Machine-learned estimates follow: all values approximate what the named method would give, and none is a calculation or measurement. Some random noise has been added.

With exchange and correlation described by ML-HSE06, the interstitial detachment energy (cost of moving the added interstitial far from the cluster, all species neutral) for diamond cubic Si (Fd-3m) containing an extra silver atom between lattice sites attached to a vacancy decorated with three Al on adjacent substitutional sites is 3.1 eV.
For reference, the ML-HSE06 total binding energy (fully separated minus clustered, neutral charge states throughout) for a vacancy decorated with one Be and three Sb on adjacent substitutional sites in Si-I is 6.29 eV.
Applied to a single chromium interstitial where MoAl5 meets Ge(111) (remark: an idealized interface), ML-r2SCAN gives the segregation energy (dopant energy at the best interface site minus that inside the semiconductor) as about -3.0 eV.
ML-HSE06 pairing energy (neutral pair from neutral constituents, isolated defects minus complex) for the complex formed by a sulfur interstitial and a cobalt interstitial (S_{i}–Co_{i}) in 3C-gallium phosphide: about 2.0 eV.
Question: For a layer of Cu(001) on a substrate of V2C(111) with an amount of fluorine equivalent to 0.29 ML sandwiched between them (remark: not checked against measurements), what is the interfacial work of separation in ML-r2SCAN? Answer: 0.9 J/m2.
Note that the ML-r2SCAN separation energy per unit area (after relaxation, impurity kept on the side that minimizes the energy) for the Pd(111)/MoC(10-10) interface after the addition of 7.3e14 sulfur atoms per square centimetre (remark: not checked against measurements) is 1.09 J/m2.
Within ML-r2SCAN, the relaxed work of separation (impurity left on the energetically preferred surface) for the interface between Sn(100) and PtSi(111) containing 1.3e15 boron atoms per square centimetre (remark: not checked against measurements) comes to 0.9 J/m2.
In ML-HSE06, the binding energy for neutral pair from neutral constituents (positive means attraction) associated with the H-Y pair (Hᵢ–Y_Si) in zinc-blende SiGe (an ordered alloy) is 2.4 eV.
Evaluating the bulk-to-interface segregation energy for bismuth occupying one Si site at the plane of contact between NbGe2 (CrSi2 type) and Si(111) (remark: an idealized interface) with ML-r2SCAN gives about -1.5 eV.
The ML-HSE06 result for the E_bind for neutral defects (positive means attraction) of P on Hf's site next to interstitial Cr in HfO2 (Pca21) is 3.51 eV.
The predicted binding energy (positive if they attract) (between neutral defects) for interstitial Ti paired with interstitial Na in gallium arsenide, using ML-HSE06, is 0.6 eV.
